{"formula": "RbCeTaO₅", "sg": "P4₂/mnm, no. 136", "xc": "ML-r2SCAN", "estimated energy band gap [eV]": 2.11}
{"formula": "MgPdGa₄", "sg": "Immm, no. 71", "xc": "ML-r2SCAN", "estimated energy band gap [eV]": 0.00}